Output of a DFT surrogate for known or invented materials (not first-principles results)

an ML model of a dielectric-dependent hybrid + SOC predicts that Pb0.5Sr0.5ZrO3/LaAlO3, pseudomorphic on Ba0.5Sr0.5HfO3(001) (remark: this method failed a lab check) has a valence band lineup (first layer measured from the second layer) of 0.6 eV.
ML-r2SCAN with HSE06's shift gives amorphous Si0.93Al0.07O0.983N0.655 (remark: a learned potential made the glass; this method failed a lab check) a predicted Tauc band gap of 5.4 eV.